Rough figures, taken from calculations and perturbed at random

Formula & Space group & System & Theory & Result \\
\hline
4H-SiC & - & Cl-on-C substitution paired with interstitial F (Cl$_{C}$–F$_{i}$) & approximate HSE06 & binding energy (positive if they attract) (Cl_C(0) + F_i(-1) → Cl_C–F_i(-1)) 0.86 eV \\
cubic Ir & #225 & diffusion of Ir-site Si via Ir vacancies, fcc & approximate r2SCAN & migration barrier (in all three dimensions) 1.61 eV \\